At the ML-hybrid DFT (HSE06) level, rhombohedral Th₂Si₆GeSe₁₂S₇ (R-3c) shows an estimated minimum direct band gap of 2.5 eV. According to ML-DFT (r2SCAN), SrBi(BO3)2 (R-3) has an estimated minimum direct band gap of 1.1 eV. At the ML-hybrid DFT (HSE06) level, orthorhombic Sr₂Hf₂MnCu₂S₈ (Pmma) shows an estimated minimum direct band gap of 1.6 eV. According to ML-hybrid DFT (HSE06), cubic K₅SbO₅ (P-43n) has an estimated minimum direct band gap of 3.0 eV.